Wherever a method is named below, the value is a machine-learned estimate of what it would give, not a calculation or measurement. Some random noise has been added.

For a pair of adjacent defects in diamond comprising Pt on a host lattice site and a single Ca atom replacing C, the neutral-pair binding energy expected from surrogate HSE06 is 3.17 eV.
System: the Au_i defect at the Ge(111) face beneath a layer of La5Si3 (remark: an idealized interface); functional: surrogate r2SCAN; segregation energy (negative when the best interface site is more stable than a site inside the semiconductor): -2.82 eV.
With the surrogate r2SCAN functional, the dopant segregation energy (best interface site relative to the semiconductor interior, negative if the interface is preferred) for an interstitial Pt atom at the plane of contact between VRh3 (relaxed from COD 1523066) and SiGe(001) (remark: an idealized interface) works out to about -2.05 eV.
For the Be3AlV cluster in germanium, we find the surrogate HSE06 vacancy-dopant cluster binding energy (amount by which the neutral cluster lies below all its isolated neutral parts) to be 2.7 eV.
Modelling hexagonal La2O3 containing substitutional Pd on the La site and the Te-on-O substitution as nearest neighbours with surrogate HSE06, one finds that the neutral complex binding energy is 2.3 eV.
At the surrogate HSE06 level, the neutral-pair binding energy (positive when the pair is more stable than its separate neutral parts) for the product of the Cl_i defect falling into a vacancy on the Te sublattice in zinc-blende ZnTe is 4.8 eV.
The surrogate r2SCAN+rVV10 number for the relaxed work of separation (impurity left on the energetically preferred surface) of the Tl(0001)/SiO2(001) (α-cristobalite structure) boundary decorated with H at an areal density of 11.7 nm^-2 (remark: this method failed a lab check: a work of adhesion's change between two substrates) is 0.64 J/m².
The entry for N-ended δ-MoN-type MoN(11-20) coated with Co(0001), with 6.3 atoms of O per square nanometre at the boundary (remark: not checked against measurements) records the surrogate r2SCAN relaxed film-substrate work of separation as about 0.78 J/m².
The surrogate r2SCAN prediction for the segregation energy (final minus initial energy as the dopant leaves the semiconductor interior for the best interface site) of Nb at an interstitial site at an interface site in the NbN (rock salt)/Ge(001) stack (remark: an idealized interface) is -2.5 eV.
Estimated segregation energy per dopant atom for interstitial Ta at the interface between Zr2Ag (relaxed from COD 1509570) and Si(001) (remark: an idealized interface) (surrogate r2SCAN): -2.53 eV.
Question: For a single Sb atom replacing Si in the interfacial region of Nb2Se/Si(001) (remark: an idealized interface), what is the best-site segregation energy in surrogate r2SCAN? Answer: -1.3 eV.
